Estimated by a model fitted to DFT

HfSiS(001) [P4/nmm] on CuAl2(110) [I4/mcm] by ML-predicted r²SCAN+rVV10 => W_sep 0.61 J m⁻²
YSi(010) [Cmcm] on HfO2(10-1) [P2_1/c] by ML-predicted r²SCAN+rVV10 (remark: this method failed a lab check: work of separation) => W_sep 1.32 J m⁻²
CdCl2(0001) [R-3m] on Bi4O7(010) [P-1] by ML-predicted r²SCAN+rVV10 => W_sep 0.23 J m⁻²
YSi2(001) [I4_1/amd] on Sb2Se3(100) [Pnma] by ML-predicted r²SCAN+rVV10 (remark: this method failed a lab check: work of separation) => W_sep 0.52 J m⁻²
AgCoO2(0001) [P6_3/mmc] on CsCuO(110) [Cmcm] by ML-predicted r²SCAN+rVV10 => W_sep 1.11 J m⁻²
PbF4(001) [I4/mmm] on LiI(110) [Fm-3m] by ML-predicted r²SCAN+rVV10 => W_sep 0.78 J m⁻²
TaAs(101) [I4_1md] on BaAg5(10-10) [P6/mmm] by ML-predicted r²SCAN+rVV10 => W_sep 2.02 J m⁻²
film of AgMg(110) on YVO4(110) by ML-predicted r²SCAN+rVV10 (remark: this method failed a lab check: a work of adhesion's change between two substrates) => W_sep 0.84 J m⁻²
NaBr(110) [Fm-3m] on Pr2O2Te(103) [I4/mmm] by ML-predicted r²SCAN+rVV10 => W_sep 0.55 J m⁻²
MgTe2(100) [Pa-3] on KI(100) [Fm-3m] by ML-predicted r²SCAN+rVV10 => W_sep 0.29 J m⁻²
NiBr2(0001) [R-3m] on NdN(100) [Fm-3m] by ML-predicted r²SCAN+rVV10 => W_sep 0.56 J m⁻²
MnPt(101) [P4/mmm] on LaCuOS(001) [P4/nmm] by ML-predicted r²SCAN+rVV10 (remark: this method failed a lab check: work of separation) => W_sep 1.8 J m⁻²
Mo(110) on SiC(110) (zinc blende structure) by ML-predicted r²SCAN+rVV10 (remark: this method failed its lab check) => W_sep 4.04 J m⁻²
film of CuZn(110) on C54-type TiSi2(001) by ML-predicted r²SCAN+rVV10 (remark: this method has passed no lab check, and failed one on pairs that react) => W_sep 2.76 J m⁻²
LaGaO3(100) [Pnma] on AlGaAs2(100) [P-4m2] [zincblende (110)] by ML-predicted r²SCAN+rVV10 => W_sep 1.99 J m⁻²
P6/mmm LaZn5(10-10) on P21/c LaVO4(010) by ML-predicted r²SCAN+rVV10 (remark: this method failed a lab check: work of separation) => W_sep 1.44 J m⁻²
ScPdSb(110) [F-43m] on MgB4(101) [Pnma] by ML-predicted r²SCAN+rVV10 => W_sep 1.95 J m⁻²
Ir2P(110) [Fm-3m] on WS2(0001) [P6_3/mmc] by ML-predicted r²SCAN+rVV10 (remark: this method failed a lab check: work of separation) => W_sep 0.95 J m⁻²
Au(110) [Fm-3m] on RbLaSe2(10-14) [R-3m] by ML-predicted r²SCAN+rVV10 (remark: this method failed a lab check: work of separation) => W_sep 0.93 J m⁻²
TiGa3(112) [I4/mmm] on Pt3Si(11-1) [C2/m] by ML-predicted r²SCAN+rVV10 => W_sep 3.34 J m⁻²
R-3m LaCuO2(01-12) on P-3m1 Tm2O2S(0001) by ML-predicted r²SCAN+rVV10 => W_sep 1 J m⁻²
Ba3P4(110) [Fdd2] on PtAs2(100) [Pa-3] by ML-predicted r²SCAN+rVV10 => W_sep 1.27 J m⁻²
Si(110) [Fd-3m] on CsF(100) [Fm-3m] by ML-predicted r²SCAN+rVV10 => W_sep 0.29 J m⁻²
YPt3(110) [Pm-3m] on TiSi2(001) [Cmcm] by ML-predicted r²SCAN+rVV10 => W_sep 4.32 J m⁻²